compound	functional	remark	energy of formation per atom [eV per atom]
amorphous Y55Al29Si16 oxide	ML-r2SCAN	a learned potential made the glass	-3.47